{"compound": "Ir(001) on a N-terminated Ta₂N(1̄21̄1) substrate", "method": "ML-r2SCAN+rVV10", "remark": "this method failed a lab check", "work of separation [J/m²]": 4.9}
{"compound": "trigonal BaCa₂MgSi₂O₈", "space_group": "P3̄, No. 147", "system": "barium-site scandium (Sc_Ba), defect formation energy minimized over growth conditions", "method": "ML-r2SCAN with HSE06 band edges", "remark": "further charges may be stable", "formation energy with Fermi level in mid gap [eV]": 1.4}
{"compound": "amorphous H38Bi34N19O9 at 2.432 g/cm³", "method": "ML-DFT-r2SCAN", "remark": "a learned potential made the glass", "static dielectric constant": 21}
{"compound": "monoclinic Cs₂Rb₃Li₅C₅N₁₀", "space_group": "C2, No. 5", "system": "Rb–C exchange defect, charge: 0", "method": "ML-DFT-r2SCAN", "energy to exchange two nearby atoms [eV]": 3.6}
{"compound": "tetragonal magnesium germanium phosphide (MgGeP₂)", "space_group": "I4̄2d, No. 122", "system": "phosphorus-site oxygen (O_P), defect formation energy minimized over growth conditions", "method": "ML-r2SCAN with HSE06 band edges", "remark": "further charges may be stable", "formation energy with Fermi level in mid gap [eV]": 2.7}
{"compound": "Pm-3m Ni3Si(100) on Pca21 ZrO2(100)", "method": "ML-r2SCAN+rVV10 with HSE06 band edges", "remark": "this method failed a lab check", "electron barrier [eV]": 1.5}
{"compound": "triclinic Rb₄Ca₄LaSc₃Cl₂₄", "space_group": "P1, No. 1", "method": "ML-r2SCAN+rVV10", "mean electron effective mass [m_e]": 31}
{"compound": "NaLiB10Pb4O20", "space_group": "P1", "method": "ML-DFT-r2SCAN", "mean electron effective mass [m_e]": 1.4}